Estimated by a model fitted to DFT

{"compound": "zinc selenide (100) (F-43m) grown on CaCd2Sb2(0001) (P-3m1)", "method": "estimated r²SCAN+rVV10", "separation work [J/m²]": 0.7}
{"compound": "osmium(0001) (P63/mmc) grown on Ga4GeO8(20-1) (C2/m)", "method": "estimated r²SCAN+rVV10", "remark": "this method failed a lab check: work of separation", "separation work [J/m²]": 0.9}